1L-SnO/Rh(111) by ML-r2SCAN+rVV10 with HSE06 band edges (remark: this method failed a lab check) => φBn 1.81 eV
CoAl(110)–PbF₂(110) interface by ML-r2SCAN+rVV10 (remark: this method failed a lab check) => ideal work of separation (W_sep) 0.78 J/m²
monoclinic Mo₃WO₁₂ (space group P2₁/c) by ML-HSE06 => predicted bandgap 2.76 eV
elemental bismuth-V, dilute Fe dopant by ML-r2SCAN => dissolution energy from the elemental solute 1.49 eV
1L-WS₂/Bi(011̄2) by ML-r2SCAN+rVV10 => work of separation without relaxation 0.34 J/m²
Pd2CoO3 (space group Pmmn) by ML-r2SCAN+U => K0 152 GPa
tetragonal Zr₃Ni₂Pd₃Au₈ (space group I4/mmm) by ML-r2SCAN => plasma frequency ωp 3.39 eV
Sn(100)–β-gallia-type Ga₂O₃(100) interface by ML-r2SCAN+rVV10 with HSE06 band edges => φBn 0.50 eV
monoclinic K₂C₄O₂S₂·2H₂O (112̄) (space group P2₁/c), from the bulk band edges by ML-HSE06 => ionization potential 5.38 eV
C7H8O2S2 (space group C2/m), (11-4) surface by ML-r2SCAN+rVV10 => E_surf 0.12 J/m²
Ir(111) on LiYF4(112) (scheelite structure) by ML-r2SCAN+rVV10 (remark: this method failed a lab check) => ideal work of separation (W_sep) 0.53 J/m²
orthorhombic germanium carbide (space group Pbca) by ML-r2SCAN => electron band mass 0.32 m₀